Estimates for ideal, clean interfaces

surrogate r2SCAN+rVV10 run on Al(001) bonded to RuO2(110) (remark: this method has passed no lab check, and failed one on pairs that react) finished: work of separation W_sep = 3.83 J/m^2
surrogate r2SCAN+rVV10 run on Si3Ge(112) [P-4m2] [diamond structure (110)] deposited on BiAlO3(11-20) [R3c] finished: work of separation W_sep = 2.59 J/m^2
surrogate r2SCAN+rVV10 run on I4/mmm TiGa3(112) on I-42d CuBS2(101) (remark: this method failed a lab check: work of separation) finished: work of separation W_sep = 1.58 J/m^2
surrogate r2SCAN+rVV10 run on Pt(110) [Fm-3m] deposited on GdScO3(100) [Pnma] (remark: this method failed a lab check: work of separation) finished: work of separation W_sep = 2.22 J/m^2
surrogate r2SCAN+rVV10 run on Ce(001) on O-ended PdCoO2(0001) (delafossite structure) (remark: this method has passed no lab check, and failed one on pairs that react) finished: work of separation W_sep = 5.43 J/m^2
surrogate r2SCAN+rVV10 run on Ti3Se4(10-10) [P63/m] deposited on NbAu2(10-11) [P6/mmm] finished: work of separation W_sep = 1.86 J/m^2
surrogate r2SCAN+rVV10 run on Ti4O5(001) [I4/m] deposited on PtIn2(110) [Fm-3m] finished: work of separation W_sep = 1.6 J/m^2
surrogate r2SCAN+rVV10 run on P63/mmc Tc(10-10) on P-31m Ta2N(0001) finished: work of separation W_sep = 6.32 J/m^2
surrogate r2SCAN+rVV10 run on CrO2(110) [P42/mnm] deposited on Zr2N2S(0001) [P63/mmc] (remark: this method failed a lab check: work of separation) finished: work of separation W_sep = 1.27 J/m^2
surrogate r2SCAN+rVV10 run on Hf2S(0001) [P63/mmc] deposited on KI(100) [Fm-3m] (remark: this method failed a lab check: work of separation) finished: work of separation W_sep = 0.51 J/m^2
surrogate r2SCAN+rVV10 run on Ba2ZnBi2(011) [Ibam] deposited on HgCdO2(11-1) [C2/m] finished: work of separation W_sep = 1.12 J/m^2
surrogate r2SCAN+rVV10 run on ZrSiSe(001) [P4/nmm] deposited on Sr4P2O(001) [I4/mmm] (remark: this method failed a lab check: work of separation) finished: work of separation W_sep = 0.56 J/m^2